A fitted model's guesses for materials that may not exist (not simulated directly):

Q: What does ML-r2SCAN shifted to the HSE06 gap+SOC give for trigonal In3CsS2 [P-3m1, no. 164]?
A: The optical absorption edge at 1 μm⁻¹ (direct transitions only) is 1.1 eV.

Task: estimate the ML-r2SCAN shifted to the HSE06 gap result for monoclinic NiPoSe2O6 [P2/c, no. 13].
Answer: optical absorption edge at 1 μm⁻¹ (direct transitions only) 3.8 eV

Task: estimate the ML-r2SCAN+U shifted to the HSE06 gap result for Cs2Ca3F8 [C2/m].
Answer: optical absorption edge at 1 μm⁻¹ (direct transitions only) 8.3 eV

Task: estimate the ML-r2SCAN+rVV10 shifted to the HSE06 gap result for tetragonal Cs4OICl [I4mm, no. 107].
Answer: optical absorption edge at 1 μm⁻¹ (direct transitions only) 2.8 eV

Task: estimate the ML-r2SCAN shifted to the HSE06 gap result for orthorhombic BaBe2S3 [Fdd2, no. 43].
Answer: optical absorption edge at 1 μm⁻¹ (direct transitions only) 4.2 eV

Task: estimate the ML-r2SCAN shifted to the HSE06 gap result for triclinic Hf4Rh2MnRb3O14 [P-1, no. 2].
Answer: optical absorption edge at 1 μm⁻¹ (direct transitions only) 3.0 eV

Task: estimate the ML-r2SCAN+rVV10 shifted to the HSE06 gap result for orthorhombic GaAc2N3 [Pnma, no. 62].
Answer: optical absorption edge at 1 μm⁻¹ (direct transitions only) 2.2 eV

Task: estimate the ML-r2SCAN shifted to the HSE06 gap result for orthorhombic SnMgLi2S4 [Pmn2_1, no. 31].
Answer: optical absorption edge at 1 μm⁻¹ (direct transitions only) 3.6 eV

Q: What does ML-r2SCAN+rVV10 shifted to the HSE06 gap give for BaInAuTe2S [Cmcm]?
A: The optical absorption edge at 1 μm⁻¹ (direct transitions only) is 1.3 eV.

Q: What does ML-r2SCAN+rVV10 shifted to the HSE06 gap give for Bi3LuSe6 [Cmc21]?
A: The optical absorption edge at 1 μm⁻¹ (direct transitions only) is 1.7 eV.

Q: What does ML-r2SCAN+rVV10 shifted to the HSE06 gap give for orthorhombic UAg2Ca2S6 [Amm2, no. 38]?
A: The optical absorption edge at 1 μm⁻¹ (direct transitions only) is 1.5 eV.

Task: estimate the ML-r2SCAN shifted to the HSE06 gap result for monoclinic HfCaO2S [Cc, no. 9].
Answer: optical absorption edge at 1 μm⁻¹ (direct transitions only) 4.7 eV

Task: estimate the ML-r2SCAN shifted to the HSE06 gap result for triclinic GaAlY4O9 [P-1, no. 2].
Answer: optical absorption edge at 1 μm⁻¹ (direct transitions only) 5.8 eV

Task: estimate the ML-r2SCAN+rVV10 shifted to the HSE06 gap result for orthorhombic UCuCsTe3 [Cmcm, no. 63].
Answer: optical absorption edge at 1 μm⁻¹ (direct transitions only) 1.8 eV

Task: estimate the ML-r2SCAN shifted to the HSE06 gap result for monoclinic PtCaO3 [C2/m, no. 12].
Answer: optical absorption edge at 1 μm⁻¹ (direct transitions only) 3.7 eV

Q: What does ML-r2SCAN+rVV10 shifted to the HSE06 gap give for monoclinic PuLaRb2Se4 [P2/m, no. 10]?
A: The optical absorption edge at 1 μm⁻¹ (direct transitions only) is 2.5 eV.

Q: What does ML-r2SCAN shifted to the HSE06 gap give for CsNaZrS3 [Cmcm]?
A: The optical absorption edge at 1 μm⁻¹ (direct transitions only) is 3.1 eV.

Q: What does ML-r2SCAN+rVV10 shifted to the HSE06 gap give for C14H16MnN10O8 [P-1]?
A: The optical absorption edge at 1 μm⁻¹ (direct transitions only) is 3.5 eV.

Q: What does ML-r2SCAN+U+rVV10 shifted to the HSE06 gap give for Rb2InTiS6 [C2/m]?
A: The optical absorption edge at 1 μm⁻¹ (direct transitions only) is 2.1 eV.

Task: estimate the ML-r2SCAN+rVV10 shifted to the HSE06 gap result for TlCaPrCl6 [P-31c].
Answer: optical absorption edge at 1 μm⁻¹ (direct transitions only) 5.5 eV

Task: estimate the ML-r2SCAN shifted to the HSE06 gap result for orthorhombic Mn2GeO4F2 [Pnma, no. 62].
Answer: optical absorption edge at 1 μm⁻¹ (direct transitions only) 3.3 eV

Task: estimate the ML-r2SCAN shifted to the HSE06 gap result for monoclinic AlCa2SbO6 [P2_1/c, no. 14].
Answer: optical absorption edge at 1 μm⁻¹ (direct transitions only) 5.5 eV

Task: estimate the ML-r2SCAN+rVV10 shifted to the HSE06 gap result for triclinic CH4BaN6O4 [P-1, no. 2].
Answer: optical absorption edge at 1 μm⁻¹ (direct transitions only) 4.6 eV

Q: What does ML-r2SCAN shifted to the HSE06 gap give for monoclinic GePuVO6 [C2/c, no. 15]?
A: The optical absorption edge at 1 μm⁻¹ (direct transitions only) is 2.2 eV.